crystal & symmetry & system & theory & remark & result \\
\hline
BaAl4Ga18Se28 & C2/c & selenium monovacancy (VSe) & ML-r2SCAN with HSE06 band edges & further charges may be stable & transition level above valence band (0/-1) 1.6 eV \\
β-Lu0.25Ga1.75O3/β-Al0.25In0.25Ga1.5O3 heterojunction (substrate: β-Al0.25Ga1.75O3(010)) & - & - & an ML model of a dielectric-dependent hybrid with spin–orbit coupling & this method failed a lab check & hole barrier from the first layer into the second 0.0 eV \\
NiRh3Pt2(001) surface & P4/mmm & - & ML-r2SCAN & - & work function 5.2 eV \\
β-Al0.25In0.5Ga1.25O3/β-Al0.25Ga1.75O3 on β-Al0.75In0.25GaO3(−201) & - & - & an ML model of a dielectric-dependent hybrid with spin–orbit coupling & this method failed a lab check & hole barrier from the first layer into the second 0.4 eV \\
La10Sn3Si3 & P-62m & - & ML-r2SCAN & - & plasma frequency 1.5 eV \\
TiSi3SnGe3O12 & Pm & titanium self-interstitial (Ti(i)) & ML-r2SCAN with HSE06 band edges & further charges may be stable & transition level above valence band (+1/0) 2.8 eV \\
Mn3Ge9W4N24 & C2/m & - & ML-r2SCAN & - & mean electron mass 1.8 electron masses \\
Al(111) on a wolframite-type ZnWO4(010) substrate & - & - & ML-r2SCAN+rVV10 with HSE06 band edges & - & electron barrier 0.3 eV \\